Calculated results with some random noise added

Task: estimate the approximate HSE06 result for a single Sc atom replacing Hf directly beside Ti on the Hf sublattice in polar orthorhombic HfO2 (remark: the host may rearrange around Sc_Hf–Ti_Hf(+1); the host may rearrange around Sc_Hf(+1)).
Answer: energy gain upon Sc_Hf(+1) + Ti_Hf(0) → Sc_Hf–Ti_Hf(+1) 0.35 eV